Estimates, from a fitted model

Columns: ML-estimated total thermal conductivity [W/(m K)]; ML-estimated heat of formation [eV/atom]; ML-estimated shear modulus [GPa]; ML-estimated Young's modulus [gigapascals]; ML-estimated bulk modulus K [gigapascals]
Ba0.9Sr0.1AgP is 2.14 -0.82 34.7 90 54
Al2MgSiS6 (R3) is 2.03 -1.26 27.5 70 51
PrSbF8 is 1.43 -3.12 20.5 51 32.9
Mg2Ge0.7Ni0.3 (Fm-3m) is 29.3 -0.27 36.2 90 59
Mn2CrDyO8 (Pbca) is 2.81 -2.34 42.8 110 90
Zn5P3O12F (P63/m) is 2.26 -2.33 40.6 110 97
HfCa2S4 is 2.13 -2.15 28.4 71 59
Cd4MnS5 is 3.92 -0.81 17.0 46 59
Cd0.9Mg0.1Se is 3.10 -0.79 15.1 41 53
Sr3BSb3 is 1.42 -0.77 18.7 46 33.6
Mn2.2Fe0.5Si0.8P0.5 (P6/mmm) is 5.6 -0.40 85 210 132
TaLi3S4 is 2.26 -1.34 11.7 29 22.1
CdNb3Se6 is 1.68 -0.92 31.2 79 66
ZrBaTe3 (P63mc) is 0.51 -1.43 19.2 48 39.3
NiH12RuCl2O8 is 2.26 -1.04 14.4 37 28.3
Nd6Se3N2O11 is 1.51 -2.65 42.0 110 99